SrLaAgS3 in Amm2 by ML-r²SCAN+rVV10 -> bulk modulus 58 GPa
InNi2Te3 in P-3m1 by ML-r²SCAN+rVV10 -> bulk modulus 53 GPa
La5Y5Ni4B4N10 in I4/mmm by ML-r2SCAN -> bulk modulus 152 GPa
Sc2MgS4 in Fd-3m by ML-r²SCAN+rVV10 -> bulk modulus 78 GPa
Ni2Sn4TePt6S3 in P-6m2 by ML-r2SCAN -> bulk modulus 129 GPa
Na2GeOS2 in Cmc21 by ML-r2SCAN -> bulk modulus 33.7 GPa
PbZr3O2 in P63/mmc by ML-r2SCAN -> bulk modulus 147 GPa
ZnY7S3 in I41/amd by ML-r2SCAN -> bulk modulus 68 GPa